# Output of a DFT surrogate for possibly hypothetical materials (not simulated directly)

formula, method, remark, result
In0.25Al0.6875Ga0.0625As0.75P0.25/Al0.625In0.375As heterojunction (substrate: AlAs(001)), ML-HSE06 + spin-orbit coupling, this method failed a lab check, valence band offset E_v(In0.25Al0.6875Ga0.0625As0.75P0.25) − E_v(In0.375Al0.625As) -0.2 eV
InAs/Al0.6875In0.3125As heterojunction (substrate: InAs(001)), ML-HSE06 + spin-orbit coupling, this method failed a lab check, valence band offset E_v(InAs) − E_v(In0.3125Al0.6875As) 0.1 eV
Sn0.09375Ge0.90625/Al0.75In0.25As heterojunction (substrate: GaP0.25Sb0.75(001)), ML-HSE06 + spin-orbit coupling, this method failed a lab check, valence band offset E_v(Ge0.90625Sn0.09375) − E_v(In0.25Al0.75As) 1.0 eV
Hg0.375Cd0.125Mg0.5S/GaSb0.25P0.75 heterojunction (substrate: GaAs(001)), ML-HSE06 + spin-orbit coupling, this method failed a lab check, valence band offset E_v(Hg0.375Cd0.125Mg0.5S) − E_v(GaP0.75Sb0.25) -1.5 eV
Ga0.25Al0.75As/Ga0.125In0.875As heterojunction (substrate: GaAs(001)), ML-HSE06 + spin-orbit coupling, this method failed a lab check, valence band offset E_v(Al0.75Ga0.25As) − E_v(In0.875Ga0.125As) -0.7 eV
GaP/AlAs heterojunction (substrate: AlSb(001)), ML-HSE06 + spin-orbit coupling, this method failed a lab check, valence band offset E_v(GaP) − E_v(AlAs) 0.4 eV
In0.3125Al0.6875N/AlN on Al0.1875Ga0.8125N(10−10), ML-HSE06 + spin-orbit coupling, this method failed a lab check, valence band offset E_v(In0.3125Al0.6875N) − E_v(AlN) 0.6 eV
Ga0.625In0.375As/In0.4375Al0.1875Ga0.375As0.375P0.625 heterojunction (substrate: In0.25Al0.75As(001)), ML-HSE06 + spin-orbit coupling, this method failed a lab check, valence band offset E_v(In0.375Ga0.625As) − E_v(In0.4375Al0.1875Ga0.375As0.375P0.625) 0.4 eV